amorphous cobalt-hafnium-phosphorus (88 at.% Co, 5 at.% Hf and 7 at.% P); ML-r2SCAN (remark: a learned potential made the glass; the modulus is about 15% above a fully relaxed glass's); Young's modulus E 157 GPa
melt-quenched amorphous Hf-Zr-La-O (cation ratio Hf:Zr:La = 48:27:25); ML-r2SCAN+rVV10 (remark: a learned potential made the glass); Young's modulus E 122 GPa
amorphous Te65Al35 oxide; ML-r2SCAN+rVV10 (remark: a learned potential made the glass); Young's modulus E 56 GPa
melt-quenched amorphous Si28.8Sr10.7O44.8N15.7; ML-r2SCAN+rVV10 (remark: a learned potential made the glass); Young's modulus E 86 GPa
melt-quenched amorphous Si-Zr-Ta-B-O (cation ratio Si:Zr:Ta:B = 53:18:16:13); ML-r2SCAN+rVV10 (remark: a learned potential made the glass); Young's modulus E 64 GPa
melt-quenched amorphous In-Zn-Ga-Al-O (cation ratio In:Zn:Ga:Al = 34:31:18:17); ML-r2SCAN+rVV10 (remark: a learned potential made the glass); Young's modulus E 106 GPa
amorphous Ge32Sb15S16Si37; ML-r2SCAN+rVV10 (remark: a learned potential made the glass); Young's modulus E 65 GPa
amorphous Hf74Si16Mg10 oxide; ML-r2SCAN+rVV10 (remark: a learned potential made the glass); Young's modulus E 135 GPa